The following values are all machine-learning estimates of the named functional's results, rather than calculations or measurements. Some random noise has been added.

For a system consisting of the Se2In2V complex in Ge (Fd-3m), the estimated HSE06 total neutral-cluster binding energy is 6.4 eV.
Here the pair binding energy (neutral charge states, negative if unbound) for one Cu atom in place of a host Ge atom next to one Sn atom in place of a host Ge atom in Ge is given by estimated HSE06 as -0.12 eV.
Evaluating the incremental interstitial binding energy for Si containing B at an interstitial site attached to a vacant site bordered by two Te in substitutional positions (remark: all defects neutral) with estimated HSE06 gives 4.5 eV.
For the nearest-neighbour configuration of a substitutional In atom and the Ni_Si substitutional defect in silicon, the binding energy (energy released when two neutral defects form a neutral pair) at the estimated HSE06 level of theory is 0.40 eV.
What does estimated HSE06 give for the pairwise binding energy of vanadium at an interstitial site immediately neighbouring an interstitial Zn atom in Ge (Fd-3m) (remark: all defects neutral)? 1.3 eV.
